Rough figures, taken from calculations and perturbed at random

wurtzite GaN, Mg on Ga's site next to Mn on Ga's site / approximate HSE06 / binding energy (positive if they attract) (between neutral defects): 1.3 eV
sapphire (Al2O3), vacancy of Al next to a vacancy of O / approximate HSE06 / ε(+1/0) measured down from the conduction band edge: 7.3 eV
HfO2 (space group Pca21), single Mg atom replacing Hf and Si substituting for Hf on neighbouring sites / approximate HSE06 / binding energy of the pair in charge state -3: -0.07 eV
α-quartz SiO2, B on Si's site next to B on Si's site / approximate HSE06 / transition level for -1/-2 relative to the VBM: 3.67 eV
4H-SiC (space group P63mc), C on Si's site next to C on Si's site / approximate HSE06 / binding energy, neutral complex from neutral partners: 0.04 eV
wurtzite AlN, first-neighbour pair formed by S on the N sublattice and the Sc-on-Al substitution / approximate HSE06 / binding energy of the +1 complex: -0.27 eV
diamond cubic Si (space group Fd-3m), S on the Si sublattice with substitutional Sn on the Si site as its nearest neighbour / approximate HSE06 / binding energy evaluated at the conduction band's bottom: 0.51 eV
monoclinic ZrO2, nearest-neighbor pair of Y on the Zr site and a Ti_Zr substitution / approximate HSE06 / transition level above valence band (-1/-2): 4.03 eV